1. tetragonal silver zinc phosphate [I-4, tetragonal]: ML-r2SCAN isochoric specific heat capacity (298 K) 0.461 kJ/(kg K)
2. Ca3NiO4 [Pm]: ML-r2SCAN+U isochoric specific heat capacity (298 K) 0.682 kJ/(kg K)
3. Zn4SeS3 [P-1]: ML-r2SCAN+rVV10 isochoric specific heat capacity (298 K) 0.418 kJ/(kg K)
4. MgZnPtO4 [P2/m]: ML-r2SCAN isochoric specific heat capacity (298 K) 0.373 kJ/(kg K)